Estimates, from a fitted model

Columns: ML-estimated band gap E_g [eV]; ML-estimated bulk modulus B [GPa]; ML-estimated thermal conductivity λ [W m⁻¹ K⁻¹]; ML-estimated melting point T_m [kelvins]
CBr0.9Cl0.1 3.1, 11.8, 1.54, 570
Li2AgSbS3 2.2, 29.4, 0.59, 828
RbCdP 1.0, 32.1, 2.79, 1105
Mg0.16Li0.04CdP2 (I4122) 1.6, 56, 2.45, 1036
Dy3.2Y0.8TiSe4O4 0.31, 84, 1.55, 1836
RuH15ZnN5Cl5 2.5, 19.6, 1.72, 531
PbGe0.02Te0.98 0.30, 40.9, 1.95, 1167
La2CoWO6 0.69, 150, 2.50, 1972